All results below come from a machine-learned surrogate that estimates what the named method would give; none is a calculation or measurement. Some random noise has been added.

The entry for an overlayer of CuPd (110) on YF$_{3}$ (001) with Mg at a dose of 6.9e14 cm^-2 at the buried interface (remark: this method failed a lab check: a work of adhesion's change between two substrates) records the estimated r2SCAN+rVV10 interfacial work of separation as 1.63 J/m².
The entry for Ag (001) on RuB$_{2}$ (110) with 6.1 C atoms per square nanometre where the two meet (remark: not checked against measurements) records the estimated DFT-r2SCAN relaxed separation work as 1.0 J/m².
As for an overlayer of In (101) on ZnO (11$\bar{2}$0) with C at 7.8 atoms per nm² at the buried interface (remark: not checked against measurements), the relaxed work of separation (cost per unit area of detaching the film, with the impurity on the more favourable face) with estimated DFT-r2SCAN comes out at 0.0 J/m².
The estimated DFT-r2SCAN result for the work of separation after relaxation of bixbyite-structured In$_{2}$O$_{3}$ (110) covered first with an amount of H equivalent to 0.78 ML and then with Ta (110) (remark: not checked against measurements) is 1.9 J/m².
We report the estimated r2SCAN+rVV10 relaxed work of adhesion for Pt (001)/IrO$_{2}$ (100) with 8.3 C atoms per square nanometre between film and substrate (remark: this method has passed no lab check, and failed one on pairs that react) as 2.7 J/m².
The estimated DFT-r2SCAN number for the impurity-modified work of separation of a layer of Ca (111) on a substrate of ScB$_{2}$ (10$\bar{1}$1) with Ti at 4.0 atoms per nm² sandwiched between them (remark: not checked against measurements) is 1.5 J/m².
Here the work of separation after relaxation for the Ru (0001)/SrO (110) interface with 1.2e15 atoms/cm² of N (remark: this method failed a lab check: a work of adhesion's change between two substrates) is given by estimated r2SCAN+rVV10 as 1.4 J/m².
For a system consisting of the K (110)/MoC (10$\bar{1}$1) interface with 6.6 H atoms per square nanometre (remark: not checked against measurements), the estimated DFT-r2SCAN work of separation after relaxation is 0.6 J/m².
Estimated r2SCAN+rVV10 puts the relaxed work of separation (impurity left on the energetically preferred surface) for the TiN (001)/Ta$_{3}$N$_{5}$ (110) junction incorporating 1.2e15 atoms/cm² of Cr (remark: this method failed its lab check) at 2.72 J/m².
The relaxed adhesion energy (work per area to split the interface, minimized over which surface keeps the impurity) obtained with estimated DFT-r2SCAN for the Pd (111)/MgAl$_{2}$O$_{4}$ (001) boundary decorated with Al at an areal density of 3.1 nm^-2 (remark: not checked against measurements) is 1.3 J/m².
The value we adopt for the estimated DFT-r2SCAN relaxed interfacial work of separation of the Pd (111)/α-cristobalite-structured SiO$_{2}$ (101) boundary decorated with 11.0 Zr atoms per square nanometre (remark: not checked against measurements) is about 1.0 J/m².
For a system consisting of a layer of Nb (110) on a substrate of N-terminated Ta$_{2}$N ($\bar{1}$2$\bar{1}$1) with P at a dose of 1.3e15 cm^-2 sandwiched between them (remark: this method has passed no lab check, and failed one on pairs that react), the estimated r2SCAN+rVV10 interfacial work of separation (both surfaces relaxed, impurity retained by the one that binds it more strongly) is 2.38 J/m².
Question: For an overlayer of Mo (110) on ε-TaN-structured TaN (11$\bar{2}$0) with F at a coverage of 3/4 ML at the buried interface (remark: this method has passed no lab check, and failed one on pairs that react), what is the interfacial work of separation (both surfaces relaxed, impurity retained by the one that binds it more strongly) in estimated r2SCAN+rVV10? Answer: about 0.4 J/m².
Our estimated r2SCAN+rVV10 estimate of the work of separation after relaxation for Os (0001) on Pd$_{2}$Si (11$\bar{2}$1) with S at 13.2 atoms per nm² where the two meet (remark: this method has passed no lab check, and failed one on pairs that react) is about 2.0 J/m².
If estimated r2SCAN+rVV10 is used for TiN (001) bonded to corundum-structured Al$_{2}$O$_{3}$ (0001) with 4.1 atoms of H per square nanometre in between (remark: this method failed a lab check: a work of adhesion's change between two substrates), the resulting work of adhesion (energy per area to part the interface into relaxed surfaces, leaving the impurity where the energy is lower) is 0.2 J/m².
The relaxed work of separation obtained with estimated r2SCAN+rVV10 for the Cu (001)/TiN (001) interface with O at 11.2 atoms per nm² (remark: this method has passed no lab check, and failed one on pairs that react) is about 2.4 J/m².
The estimated DFT-r2SCAN data give the relaxed separation work for the In (101)/MoB$_{2}$ (10$\bar{1}$4) junction incorporating F at 1/3 monolayer coverage (remark: not checked against measurements) as 0.9 J/m².
Modelling K (110)/TaN-terminated tungsten carbide-structured TaN (10$\bar{1}$1) with B at a coverage of 1.83 ML between film and substrate (remark: this method has passed no lab check, and failed one on pairs that react) with estimated r2SCAN+rVV10, one finds that the work of separation (relaxed, with the impurity staying on whichever surface gives the lower energy) is 1.5 J/m².
